Predictions of a model fitted to DFT for possibly hypothetical materials (not first-principles results):

Task: estimate the ML-r2SCAN+rVV10 result for InAgTeSe [R3m].
Answer: specific isochoric heat capacity c_v at T = 298 K 0.23 kJ/(kg K)

Q: What does ML-DFT-r2SCAN give for Co6H2TiN [P4/mmm]?
A: The lowest plasmon excitation energy is 14 eV.

Q: What does ML-r2SCAN+U give for monoclinic MnTe2O6 [#12]?
A: The elastic stiffness C11 is 130 GPa.

Q: What does ML-DFT-r2SCAN give for trigonal Pd-Rh-Sn compound PdRhSn4 [#162]?
A: The net spin moment is 0.00 Bohr magnetons per atom.

Task: estimate the ML-r2SCAN+rVV10 result for rhombohedral Y8Si3Se5 [#166].
Answer: unscreened free-electron (Drude) plasma energy 3.8 eV

Q: What does ML-r2SCAN+rVV10 give for CuPd(110)/Nb2C(01−11) (remark: this method failed a lab check)?
A: The equilibrium contact angle is 30 degrees.

Task: estimate the ML-DFT-r2SCAN result for orthorhombic GdY7O12 (gadolinium yttrium oxide) [#24].
Answer: F_vib including zero-point energy at 1000 K -234 meV atom⁻¹

Q: What does ML-r2SCAN+rVV10 give for hexagonal Mg4Ni9SbP2 [#174]?
A: The unscreened free-electron (Drude) plasma energy is 2.7 eV.

Q: What does ML-r2SCAN+rVV10 with HSE06 band edges give for the Fm-3m BaF2(110)/I-42d CuGaSe2(101) heterojunction?
A: The CBM of BaF2 relative to CuGaSe2 is 3.4 eV.

Q: What does ML-DFT-HSE06 give for trigonal ScInVCl6 (scandium indium vanadium chloride) [#163]?
A: The real part of the refractive index is 1.8.

Task: estimate the ML-r2SCAN+rVV10 result for CsYS2 [R-3m].
Answer: highest long-wavelength LO phonon frequency ω_LO 307 1/cm

Task: estimate the ML-r2SCAN+U result for MnIr2PbO8 [R-3m].
Answer: Debye temperature 407 K

Task: estimate the ML-DFT-r2SCAN result for hexagonal Zr3IrPtAuAl3 [#174].
Answer: solar absorptivity of the opaque material 43 %

Task: estimate the ML-DFT-r2SCAN result for monoclinic ordered Hg0.5Zn0.5Sb [#14].
Answer: net spin moment 0.00 Bohr magnetons per atom

Q: What does ML-DFT-r2SCAN give for hexagonal La-Rh-Ir-Ga compound La3Rh2IrGa3 [#189]?
A: The reflectance dip wavelength is 550 nm.

Q: What does ML-r2SCAN+rVV10 give for monoclinic Y4As2PSe [#10]?
A: The σ_abs/V for a small spherical nanoparticle in water at λ = 400–700 nm is 9 μm²/μm³.

Q: What does ML-DFT-r2SCAN give for Nb5Cr4Ir [P4/mmm]?
A: The σ_abs/V for a small spherical nanoparticle in water at λ = 400–700 nm is 8.8 μm²/μm³.

Q: What does ML-DFT-r2SCAN give for cubic ZrRuOAl [#216]?
A: The ΔE_f with SOC is -1.6 eV/atom.

Q: What does ML-DFT-r2SCAN give for monoclinic Nb-Zr compound Nb4Zr3 [#8]?
A: The interband ε_2 at 2 eV is 21.

Task: estimate the ML-DFT-r2SCAN result for orthorhombic Sc-Pd-Ag compound Sc3PdAg2 [#65].
Answer: reflectance dip wavelength 464 nm

Q: What does ML-r2SCAN+rVV10 with HSE06 band edges give for interstitial P in Mg3In2SbP7 [I-4m2] (in the growth that favours it most) (remark: further charges may be stable)?
A: The defect formation energy of the +2 charge state for E_F at the valence band edge is 1.5 eV.

Task: estimate the ML-DFT-r2SCAN result for TiZn8Pd36W3 [P4/mmm].
Answer: ΔE_f with SOC -0.3 eV/atom

Task: estimate the ML-r2SCAN with HSE06 band edges result for the N_i defect in monoclinic ordered Sc0.25Ga0.75N [#8] (defect formation energy minimized over growth conditions) (remark: further charges may be stable).
Answer: defect formation energy of the +2 charge state for E_F at the valence band edge 1.8 eV

Task: estimate the ML-DFT-r2SCAN result for monoclinic Sr-Ag-Cu compound SrAg2Cu2 [#12].
Answer: bulk modulus B 59 GPa